Within ML-r2SCAN on a learned potential's paths, C vacancy migration in monoclinic C10H17NO6 (space group P21) (ion charge: 1, path: the easiest) is found to have a migration energy ΔEm of 0.99 eV.
trigonal InAu2Sc3 (space group P-31m) was studied in ML-r2SCAN, where its plasma frequency equals 3.25 eV.
a-C0.83Hf0.12N0.05 (2.710 g/cc) was studied in ML-r2SCAN+rVV10 (remark: a learned potential made the glass), where its per-atom formation energy equals 0.32 eV/atom.
a hcp Os (10-10)/bcc Nb (100) junction was studied in ML-r2SCAN+rVV10 (remark: this method failed a lab check), where its work of interfacial separation equals 5.60 J/m².
Within ML-r2SCAN with HSE06 band edges, Nb2AlC on a CdZnTe2 (110) substrate (remark: this method failed a lab check) is found to have an electron Schottky barrier of 0.37 eV.
An As antisite on the Rb site (As(Rb)) in orthorhombic RbH2AsO4 (space group Fdd2) was studied in ML-r2SCAN with HSE06 band edges (remark: further charges may be stable), where its (+1/0) thermodynamic transition level above the valence band edge equals 2.94 eV.
a Cu3Au (111) contact to ML MoTe2 was studied in ML-r2SCAN+rVV10, where its unrelaxed W_sep equals 0.89 J/m².
Within ML-RPBE, the (111) surface of NaN (space group Fm-3m) is found to have a RPBE adsorption energy of N of 1.28 eV.